Estimated by a model fitted to DFT

1. zinc-blende GaP (space group F-43m), Zn on Ga's site next to interstitial O: surrogate HSE06 binding energy (positive if they attract) (Zn_Ga(-1) + O_i(0) → Zn_Ga–O_i(-1)) 0.03 eV
2. 4H-SiC, F occupying one C site adjacent to one Pt atom in place of a host C atom: estimated HSE06 (remark: shallow levels aren't counted) thermodynamic charge transition level (+2/+1) from the valence band 1.11 eV
3. zinc-blende GaAs, Ga_As substitutional defect with a single Ba atom replacing Ga as its nearest neighbour: ML-HSE06 (remark: shallow levels aren't counted) +1/0 ionization level above the VBM 0.38 eV
4. bixbyite In2O3, interstitial C in the first coordination shell of Ga occupying one O site: ML-HSE06 (remark: shallow levels aren't counted) transition level below conduction band (+8/+7) 2.44 eV